Properties predicted by machine learning for materials that may not exist:

Calculations on rhombohedral F6 Li1 V1 (space group R-3) with ML-r2SCAN meta-GGA yield a density ρ of 2.96 g/cm^3.

Calculations on NaMo2N3 (space group P63/mmc) with ML-r2SCAN meta-GGA yield a density ρ of 6.66 g/cm^3.

With ML-HSE06 hybrid DFT, we obtain for AgCuInSbTe4 (space group I-4) a density ρ of 5.71 g/cm^3.

With ML-r2SCAN+U, we obtain for CaNiO3 (space group R32) a density ρ of 4.41 g/cm^3.